Formula & Space group & Method & Elastic constant (C13) [GPa] \\
\hline
La2Ga6Al & P-3m1 & ML-r2SCAN meta-GGA & 48 \\